Estimates, from a fitted model

Columns: ML-estimated bulk modulus [GPa]; ML-estimated temperature of fusion [kelvins]
NaBe2FeH7 39.1, 862
Pd4Os 220, 1642
Nd2EuAl2SnS8 55, 1414
As3O2 (C2/m, #12) 31.4, 788
Al0.65Co2.35O4 222, 1909
LaMg5Ni 46.5, 956
HoMn2O4 144, 1866
SbNO 27.8, 858
CoC6 177, 1701
AlZrInC 117, 1853
Na0.968Ca0.032Al0.9Mg0.1Si2O6 (C2/c, #15) 136, 1635
As0.97O0.03 33.9, 763
RuIn2.97Zn0.03 83, 1161
LaP12Ir4 (Im-3, #204) 181, 1861
SmNdO3 143, 2459
FeTi4IO4 104, 1918
YV12Os4 (Im-3, #204) 222, 2047
SnB2Mo5 247, 2214
BeCr2S4 100, 1738
CaNi(CO3)2 104, 1444
NiC6 176, 1576
RbAgSe 28.1, 1096
Ta0.52W0.48B 338, 3176
TiCO4 55, 1045